compound	method	remark	estimated E_g (Tauc) [eV]
Ta0.88Sc0.09Si0.03O1.458N0.625 glass	ML-r2SCAN with HSE06's shift	a learned potential made the glass; this method failed a lab check	3.51
Mg0.67Y0.18Si0.15O0.769N0.314 glass	ML-r2SCAN with HSE06's shift	a learned potential made the glass; this method failed a lab check	3.73
As20Se56S24 glass	ML-r2SCAN with HSE06's shift	a learned potential made the glass; this method failed a lab check	1.66
Ta58As19Te23 glass	ML-r2SCAN with HSE06's shift	a learned potential made the glass; this method failed a lab check	2.22